We note that K0.8Cs0.2SbO3 has an ML-estimated band gap of 3.62 electron-volts.